Machine-learning estimates, not calculations

ML-predicted r2SCAN+rVV10 predicts that a V₃S (110) [I-42m]/AlP (110) [F-43m] junction (remark: this method failed a lab check: work of separation) has a W_sep of 1.7 J/m^2.

ML-predicted r2SCAN+rVV10 gives Li(110) on ScPO4(100) (zircon structure) (remark: this method failed a lab check: a work of adhesion's change between two substrates) a W_sep of 1.09 J/m^2.

ML-predicted r2SCAN+rVV10 predicts that a Co₂Al₉ (001) [P2₁/c]/HfS₂ (0001) [P-3m1] junction (remark: this method failed a lab check: work of separation) has a W_sep of 0.79 J/m^2.

ML-predicted r2SCAN+rVV10 predicts that Fm-3m Cu(100) on Ama2 Sr2GeSe4(010) (remark: this method failed a lab check: work of separation) has a W_sep of 0.94 J/m^2.

ML-predicted r2SCAN+rVV10 gives a CuAl₂ (101) [I4/mcm]/TaB (010) [Cmcm] junction a W_sep of 4.11 J/m^2.

ML-predicted r2SCAN+rVV10 gives a HfSi (001) [Pnma]/TeO₂ (110) [P4₁2₁2] junction (remark: this method failed a lab check: work of separation) a W_sep of 2.03 J/m^2.

ML-predicted r2SCAN+rVV10 gives a K₂PtS₂ (011) [Immm]/InSb (110) [F-43m] junction a W_sep of 0.24 J/m^2.

ML-predicted r2SCAN+rVV10 predicts that R-3m RbPrSe2(10-11) on F-43m BeTe(110) has a W_sep of 0.21 J/m^2.

ML-predicted r2SCAN+rVV10 predicts that Imma Zn2SnO4(010) [spinel (110)] on R3m CsGeI3(11-20) has a W_sep of 0.46 J/m^2.

ML-predicted r2SCAN+rVV10 gives a Ba₃SnO (110) [Pm-3m]/MoC (11-20) [P-6m2] junction a W_sep of 1.25 J/m^2.

ML-predicted r2SCAN+rVV10 gives R3m CsGeI3(11-20) on P21/c As2S3(010) a W_sep of 0.19 J/m^2.

ML-predicted r2SCAN+rVV10 gives a Nb₂GaC (0001) [P6₃/mmc]/ScRh₃ (110) [Pm-3m] junction a W_sep of 5.41 J/m^2.

ML-predicted r2SCAN+rVV10 gives a Co₂Si (100) [Pnma]/CdCN₂ (01-12) [R-3m] junction (remark: this method failed a lab check: work of separation) a W_sep of 1.92 J/m^2.

ML-predicted r2SCAN+rVV10 gives a Zr₅Te₆ (11-20) [P-3m1]/La₂O₃ (0001) [P-3m1] junction (remark: this method failed a lab check: work of separation) a W_sep of 1.56 J/m^2.

ML-predicted r2SCAN+rVV10 gives an Yb (110) [Fm-3m]/Sr₂GeSe₄ (010) [Ama2] junction (remark: this method failed a lab check: work of separation) a W_sep of 2.06 J/m^2.

ML-predicted r2SCAN+rVV10 gives a RbTbS₂ (10-11) [R-3m]/BaO (100) [Fm-3m] junction a W_sep of 0.37 J/m^2.

ML-predicted r2SCAN+rVV10 gives an Ag₂F (01-11) [P-3m1]/Cu (100) [Fm-3m] junction a W_sep of 2.08 J/m^2.

ML-predicted r2SCAN+rVV10 predicts that P63/mmc Co(10-10) on P21/m NbSe3(001) has a W_sep of 1.86 J/m^2.

ML-predicted r2SCAN+rVV10 predicts that Fm-3m ZrN(100) on Cmcm ScGe(111) has a W_sep of 1.91 J/m^2.

ML-predicted r2SCAN+rVV10 gives an AgCuS (010) [Cmcm]/LiBr (110) [Fm-3m] junction a W_sep of 0.41 J/m^2.

ML-predicted r2SCAN+rVV10 gives an Y₂BiO₂ (001) [I4/mmm]/ZrOS (110) [P2₁3] junction (remark: this method failed a lab check: work of separation) a W_sep of 1.8 J/m^2.

ML-predicted r2SCAN+rVV10 gives Pm-3m TmAu(100) on I41md NbP(001) a W_sep of 3.4 J/m^2.

ML-predicted r2SCAN+rVV10 predicts that a BaPd (010) [Cmcm]/CuInTe₂ (001) [I-42d] junction (remark: this method failed a lab check: work of separation) has a W_sep of 1.83 J/m^2.

ML-predicted r2SCAN+rVV10 gives TiN(001) on Si3N4(0001) (β-silicon nitride structure) (remark: this method failed its lab check) a W_sep of 1.7 J/m^2.